## thortveitite-type Er₂Si₂O₇
ML-r2SCAN meta-GGA results
remark: without LO-TO splitting
highest Γ-point phonon frequency: 1098 cm^-1

## Zn2SnSe4 (I-42m)
ML-r2SCAN meta-GGA results
remark: without LO-TO splitting
highest Γ-point phonon frequency: 236 cm^-1

## Sr2CaB2O6 (P63/m)
ML-r2SCAN meta-GGA results
remark: without LO-TO splitting
highest Γ-point phonon frequency: 1265 cm^-1

## Sn5H5C4N4O4 (P-1)
ML-r2SCAN+rVV10 results
remark: without LO-TO splitting
highest Γ-point phonon frequency: 3331 cm^-1

## GaGdO₃ (P6₃cm, no. 185)
ML-r2SCANh results
remark: without LO-TO splitting
highest Γ-point phonon frequency: 710 cm^-1

## Bi₃SnMnF₁₃ (P1, no. 1)
ML-r2SCAN meta-GGA results
remark: without LO-TO splitting
highest Γ-point phonon frequency: 500 cm^-1

## CoPSe (Pca21)
ML-r2SCAN meta-GGA results
remark: without LO-TO splitting
highest Γ-point phonon frequency: 416 cm^-1

## Ho(CH3ON)2(HCO2)3 (C2)
ML-r2SCAN meta-GGA results
remark: without LO-TO splitting
highest Γ-point phonon frequency: 3538 cm^-1

## Sn₃Ti₁₄Ca₃Ba₈O₄₂ (P4/mmm, no. 123)
ML-r2SCAN meta-GGA results
remark: without LO-TO splitting
highest Γ-point phonon frequency: 854 cm^-1

## MoLaO₄ (P2₁/c, no. 14)
ML-r2SCANh results
remark: without LO-TO splitting
highest Γ-point phonon frequency: 822 cm^-1

## Na₂RbPO₄ (Pna2₁, no. 33)
ML-r2SCAN meta-GGA results
remark: without LO-TO splitting
highest Γ-point phonon frequency: 1076 cm^-1

## Heusler SnPd₂Lu
ML-r2SCAN meta-GGA results
remark: without LO-TO splitting
highest Γ-point phonon frequency: 147 cm^-1

## ordered RhSI₀.₅Br₀.₅ (Cm, no. 8)
ML-r2SCAN+rVV10 results
remark: without LO-TO splitting
highest Γ-point phonon frequency: 373 cm^-1

## La2HfTe5 (Pnma)
ML-r2SCAN+rVV10 results
remark: without LO-TO splitting
highest Γ-point phonon frequency: 175 cm^-1

## Si₂As₂O₇ (C2, no. 5)
ML-r2SCAN meta-GGA results
remark: without LO-TO splitting
highest Γ-point phonon frequency: 1126 cm^-1

## Tc₂MgCaS₃O₃ (P1, no. 1)
ML-r2SCAN meta-GGA results
remark: without LO-TO splitting
highest Γ-point phonon frequency: 704 cm^-1

## InLaBa₃S₆ (R3̄c, no. 167)
ML-r2SCAN+rVV10 results
remark: without LO-TO splitting
highest Γ-point phonon frequency: 300 cm^-1

## HoLiTe₂ (I4₁/amd, no. 141)
ML-HSEsol results
remark: without LO-TO splitting
highest Γ-point phonon frequency: 201 cm^-1

## ThCrN₂ (P4/nmm, no. 129)
ML-r2SCAN meta-GGA results
remark: without LO-TO splitting
highest Γ-point phonon frequency: 623 cm^-1

## Fe₂SeSO₈F₂ (P1, no. 1)
ML-r2SCAN+U results
remark: without LO-TO splitting
highest Γ-point phonon frequency: 1153 cm^-1

## Cr₃TlSe₅ (C2/m, no. 12)
ML-r2SCAN meta-GGA results
remark: without LO-TO splitting
highest Γ-point phonon frequency: 295 cm^-1

## ordered Gd₂Hf₀.₅Zr₀.₅O₅ (P2₁/m, no. 11)
ML-r2SCAN+U results
remark: without LO-TO splitting
highest Γ-point phonon frequency: 754 cm^-1

## BiBTeS₂ (P1̄, no. 2)
ML-r2SCAN meta-GGA results
remark: without LO-TO splitting
highest Γ-point phonon frequency: 1033 cm^-1

## Sc₃Rb₂CsF₁₂ (I4₁/a, no. 88)
ML-r2SCAN meta-GGA results
remark: without LO-TO splitting
highest Γ-point phonon frequency: 551 cm^-1